In place of calculations or measurements, all entries below give a machine-learned model's estimate of what the named method would yield. Some random noise has been added.

The ML-predicted r2SCAN+rVV10 number for the work of separation (relaxed, with the impurity staying on whichever surface gives the lower energy) of Pd(001) deposited over 2.4 atoms/nm² of S on MoO2(100) (remark: this method has passed no lab check, and failed one on pairs that react) is about 1.1 J/m2.
With exchange and correlation described by ML-predicted r2SCAN, the dopant segregation energy (positive if the dopant prefers the semiconductor interior to every interface site) for the C-on-Si substitution at the interface of Si(110) with an overlayer of Mo (remark: an idealized interface) is about -0.1 eV.
Result for the Nb-vacancy pair (Nb_Si–V_N) in β-silicon nitride, ML-predicted HSE06 level, binding energy Eb for neutral pair from neutral constituents (positive means attraction): about 2.2 eV.
The predicted relaxed separation work for a layer of Sn(100) on a substrate of CoSi2(111) with F at 1/4 monolayer coverage sandwiched between them (remark: not checked against measurements), using ML-predicted r2SCAN, is 0.78 J/m2.
Applied to Pt at an interstitial site bound to a vacancy with one B on neighbouring lattice sites in diamond-cubic germanium, ML-predicted HSE06 gives the attachment energy (one extra neutral interstitial joining a neutral cluster, positive if bound) as about 4.4 eV.
For H on Te's site next to H on Te's site in zinc-blende CdTe (F-43m), ML-predicted HSE06 gives the binding energy Eb for neutral pair from neutral constituents (positive means attraction) as 0.27 eV.
We report the ML-predicted r2SCAN film-substrate work of separation (including relaxation, with the impurity remaining on the surface where it is more stable) for the Rh(111)/IrO2(101) junction incorporating 4.1e14 atoms/cm² of Si (remark: not checked against measurements) as 1.8 J/m2.
For the vacancy-centred In4V cluster in diamond-cubic germanium (Fd-3m, No. 227) after capturing an extra Pd atom between lattice sites (remark: all defects neutral), the binding energy of the added interstitial at the ML-predicted HSE06 level of theory is 1.22 eV.
The complex binding energy (energy released on pairing) for neutral pair from neutral constituents obtained with ML-predicted HSE06 for copper at an interstitial site paired with vanadium at an interstitial site in bixbyite indium oxide is 0.70 eV.
The ML-predicted HSE06 prediction for the binding energy Eb (isolated defects minus complex) for neutral pair from neutral constituents of a tantalum–sodium defect pair (Ta_Ga–Na_i) in CuAu-type In0.5Ga0.5As (long-range-ordered alloy) is about 0.4 eV.
For the binding energy (positive if they attract) (between neutral defects) of a vacancy of O next to Sn on Ti's site in anatase TiO2 (I41/amd), ML-predicted HSE06 yields 0.1 eV.
Within ML-predicted r2SCAN, the interface segregation energy (referenced to the dopant inside the semiconductor, negative if the best interface site attracts it) for S substituting for Si at the junction of TiPdGe and Si(001) (remark: an idealized interface) comes to -2.5 eV.
If ML-predicted r2SCAN is used for Ti-ended Ti5Si3(0001) coated with Cr(110), with 4.9 atoms of B per square nanometre at the boundary (remark: not checked against measurements), the resulting relaxed work of separation (cost per unit area of detaching the film, with the impurity on the more favourable face) is about 4.3 J/m2.
If ML-predicted r2SCAN is used for Zn occupying one Si site at the boundary between Si(001) and a film of Al2O3 (remark: an idealized interface; a learned potential made the glass), the resulting bulk-to-interface segregation energy is 0.4 eV.
